{"formula": "GeSiO4", "sg": "P3121", "case": "C on O's site", "xc": "ML-HSE06 hybrid DFT", "remark": "further charges may be stable", "acceptor ionization energy (0/-) [eV]": 4.67}
{"formula": "AgGaSiS4", "sg": "I-4", "case": "Ni on Ga's site", "xc": "ML-DD-RSH-CAM", "remark": "further charges may be stable", "acceptor ionization energy (0/-) [eV]": 1.03}
{"formula": "zinc(II) fluoride", "sg": "P4_2/mnm", "case": "Se replacing F (Se_F)", "xc": "ML-r2SCAN with HSE06 band edges", "remark": "further charges may be stable", "acceptor ionization energy (0/-) [eV]": 3.80}
{"formula": "ErAsO4", "sg": "I41/amd", "case": "Sr on Er's site", "xc": "ML-r2SCAN with HSE06 band edges", "remark": "further charges may be stable; 4f levels left out", "acceptor ionization energy (0/-) [eV]": 1.23}
{"formula": "Sr2YSbO6", "sg": "P21/c", "case": "C on Sb's site", "xc": "ML-HSE06 hybrid DFT", "remark": "further charges may be stable", "acceptor ionization energy (0/-) [eV]": 1.61}
{"formula": "BaB4N5H", "sg": "Pnma", "case": "N vacancy (V_N)", "xc": "ML-DD-RSH-CAM", "remark": "further charges may be stable", "acceptor ionization energy (0/-) [eV]": 4.69}
{"formula": "bismuth(V) fluoride", "sg": "I4/m", "case": "Hf replacing Bi (Hf_Bi)", "xc": "ML-HSE06 hybrid DFT", "remark": "further charges may be stable", "acceptor ionization energy (0/-) [eV]": 2.50}
{"formula": "silver indium ditelluride", "sg": "I-42d", "case": "Sn replacing In (Sn_In)", "xc": "ML-r2SCAN+rVV10 with HSE06 band edges", "remark": "further charges may be stable", "acceptor ionization energy (0/-) [eV]": 0.98}
{"formula": "cubic hafnium tungstate", "case": "H interstitial (H_i)", "xc": "ML-HSE06 hybrid DFT", "remark": "further charges may be stable", "acceptor ionization energy (0/-) [eV]": 4.66}
{"formula": "Sr5Ga6O14", "sg": "P2_1/c", "case": "La replacing Sr (La_Sr)", "xc": "ML-r2SCAN with HSE06 band edges", "remark": "further charges may be stable", "acceptor ionization energy (0/-) [eV]": 4.74}
{"formula": "CaAl2O4", "sg": "I41/a", "case": "F on O's site", "xc": "ML-HSE06 hybrid DFT", "remark": "further charges may be stable", "acceptor ionization energy (0/-) [eV]": 5.91}
{"formula": "GaNbO4", "sg": "Pnna", "case": "interstitial Nb", "xc": "ML-r2SCAN with HSE06 band edges", "remark": "further charges may be stable", "acceptor ionization energy (0/-) [eV]": 4.19}
{"formula": "MgZrN2", "sg": "R-3m", "case": "Zn replacing Mg (Zn_Mg)", "xc": "ML-r2SCAN with HSE06 band edges", "remark": "further charges may be stable", "acceptor ionization energy (0/-) [eV]": 2.43}
{"formula": "Ba7BiRu16O48", "sg": "P31m", "case": "Bi vacancy (V_Bi)", "xc": "ML-r2SCAN with HSE06 band edges", "remark": "further charges may be stable", "acceptor ionization energy (0/-) [eV]": 0.90}
{"formula": "CsSm(CO3)2", "sg": "C2/c", "case": "N replacing O (N_O)", "xc": "ML-r2SCAN with HSE06 band edges", "remark": "further charges may be stable; 4f levels left out", "acceptor ionization energy (0/-) [eV]": 2.76}
{"formula": "C9H5N3", "sg": "P2_1/c", "case": "N vacancy (V_N)", "xc": "ML-HSE06 hybrid DFT", "remark": "further charges may be stable", "acceptor ionization energy (0/-) [eV]": 2.30}
{"formula": "La2CuGaS5", "sg": "Cmc21", "case": "Mn on Ga's site", "xc": "ML-r2SCAN+rVV10 with HSE06 band edges", "remark": "further charges may be stable", "acceptor ionization energy (0/-) [eV]": 0.61}
{"formula": "titanium orthosilicate", "sg": "I4_1/amd", "case": "Si vacancy (V_Si)", "xc": "ML-HSE06 hybrid DFT", "remark": "further charges may be stable", "acceptor ionization energy (0/-) [eV]": 1.95}
{"formula": "zinc germanium diphosphide", "sg": "I-42d", "case": "Cu replacing Ge (Cu_Ge)", "xc": "ML-DD-RSH-CAM", "remark": "further charges may be stable", "acceptor ionization energy (0/-) [eV]": 0.44}
{"formula": "Na2HgO2", "sg": "I4/mmm", "case": "Li replacing Hg (Li_Hg)", "xc": "ML-DD-RSH-CAM", "remark": "further charges may be stable", "acceptor ionization energy (0/-) [eV]": 2.79}
{"formula": "ordered Sc0.75Al0.25N", "sg": "P-43m", "case": "N vacancy (V_N)", "xc": "ML-DD-RSH-CAM", "remark": "further charges may be stable", "acceptor ionization energy (0/-) [eV]": 3.75}
{"formula": "La2ZnPtO6", "sg": "P2_1/c", "case": "Be replacing La (Be_La)", "xc": "ML-r2SCAN with HSE06 band edges", "remark": "further charges may be stable", "acceptor ionization energy (0/-) [eV]": 0.55}
{"formula": "KYZr2Tl8Te6S6", "sg": "P2_1/c", "case": "Y vacancy (V_Y)", "xc": "ML-HSE06 hybrid DFT", "remark": "further charges may be stable", "acceptor ionization energy (0/-) [eV]": 0.02}
{"formula": "SiSeS", "sg": "P2_1/c", "case": "As replacing S (As_S)", "xc": "ML-HSE06 hybrid DFT", "remark": "further charges may be stable", "acceptor ionization energy (0/-) [eV]": 1.95}